{"compound": "Mn9V2CrB24", "space_group": "Pbam", "method": "ML-r2SCAN", "shear modulus [GPa]": 230}
{"compound": "MnTaN3", "space_group": "R-3, rhombohedral", "method": "ML-r2SCAN", "shear modulus [GPa]": 120}
{"compound": "TiRhPdGe", "space_group": "I-4m2, tetragonal", "method": "ML-r2SCAN", "shear modulus [GPa]": 51}
{"compound": "Ra2NiPtO6", "space_group": "P-3m1, trigonal", "method": "ML-r2SCAN+U", "shear modulus [GPa]": 30.9}
{"compound": "CuSiNiSnO6", "space_group": "P-1, triclinic", "method": "ML-r2SCAN", "shear modulus [GPa]": 59}
{"compound": "Ca3AgC", "space_group": "P-1", "method": "ML-r2SCAN", "shear modulus [GPa]": 14.2}
{"compound": "Ba2Sc12Pd10CuSb12Se2", "space_group": "Pmm2", "method": "ML-r2SCAN", "shear modulus [GPa]": 39.4}
{"compound": "Sr2ZrAlO5", "space_group": "Ima2, orthorhombic", "method": "ML-r2SCAN", "shear modulus [GPa]": 68}
{"compound": "F2Pd2Ge", "space_group": "Fdd2, orthorhombic", "method": "ML-r2SCAN+rVV10", "shear modulus [GPa]": 16.5}
{"compound": "Ni2ZrSn", "space_group": "Im-3m, cubic", "method": "ML-r2SCAN", "shear modulus [GPa]": 49}
{"compound": "Sc3Al4", "space_group": "Immm, orthorhombic", "method": "ML-PBEsol", "shear modulus [GPa]": 57}
{"compound": "Gd4TeO5", "space_group": "C2/c", "method": "ML-r2SCAN+rVV10", "shear modulus [GPa]": 42.1}